Estimates, from a fitted model

ML-estimated highest Raman-active frequency [cm⁻¹]:
DyHSe: 842
MgSeO₄: 976
Li₂Zn₂Te₃O₁₂: 818
KSmSe₂: 176
BRhO₃: 1232
NdFe₃(BTe₃)₄: 701
Na₂NiC: 1134
TbAsS₄: 441
Pb2FeF6: 459
Ni₂H₃BrO₃: 2712
NiIn2Se4: 265
Mn₃Ge₂Te₆: 270
KBr0.69Cl0.31: 147
ZnSiTeO6: 818
Tb₀.₇₃Y₀.₂₇RhIn₅: 203
Cd₂Al₂S₅: 548
Sn₀.₆Se₀.₄O: 647
BSe: 1045
K₃GaS₃: 365
HfGeRu₂: 222
SrNb2F12: 731
GeCa₄Br₄O₄: 706
Ba2YBiSe6 (space group C2/m): 221
Sr₃Ge₅O₁₃: 827
K₃CrPt₈ (space group I-42m): 270
Cu₅Ge₂: 240
Cs₅Ho₂AgBiBr₁₅: 201
Ba3Ga2Cl2O5: 736
Y₂InO₄F: 703
K2Eu3PtI4Cl6: 248
K₂NaCe₀.₀₃In₀.₉₇F₆: 527
Li₃LaW₄O₁₅: 959